{"compound": "amorphous Te66Si16Bi10Ag8 oxide", "method": "ML-r2SCAN+rVV10", "remark": "a learned potential made the glass", "density [g/cm³]": 5.61}